ML estimates for possibly hypothetical materials:

According to ML-DFT-HSE06, S_Cd in CdS (cadmium sulfide) (No. 216) (remark: further charges may be stable) has a transition level above valence band (+1/0) of 0.81 eV.
According to ML-DFT-r2SCAN, Mg in dilute solid solution in Sc (No. 191) has a heat of solution from its element of 0.01 eV.
At the ML-HSE06 + spin-orbit coupling level, the Cd₀.₂₅Mg₀.₇₅Se₀.₇₅Te₀.₂₅/MgSe₀.₅S₀.₅ heterojunction, strained to Hg₀.₂₅Mg₀.₇₅Se (001) (remark: this method failed a lab check) shows an electron barrier from the first layer into the second of 0.41 eV.
According to ML-DFT-r2SCAN, the In_Mg + Mg_In antisite pair in intermetallic BaIn₃Mg (No. 129) (charge: 0) has an energy to exchange two nearby atoms of 0.24 eV.